At the ML-r2SCAN+rVV10 level, a film of InSe(0001) (P-6m2) on tetragonal MoSi2(110) (remark: this method failed a lab check) shows a work per unit area to separate the interface into two free surfaces of 0.61 J m⁻².

According to ML-r2SCAN+rVV10, a film of rhombohedral LaCuO3(11-20) on hexagonal Sc5Ge3(10-10) (remark: this method failed a lab check) has a work per unit area to separate the interface into two free surfaces of 5.82 J m⁻².

According to ML-r2SCAN+rVV10, C2/m In2Si2O7(110) on Pa-3 PdAs2(100) (remark: this method failed a lab check) has a work per unit area to separate the interface into two free surfaces of 0.83 J m⁻².

According to ML-r2SCAN+rVV10, a film of hexagonal Ti2AlC(0001) on hexagonal AlN(10-10) (remark: this method failed a lab check) has a work per unit area to separate the interface into two free surfaces of 3.22 J m⁻².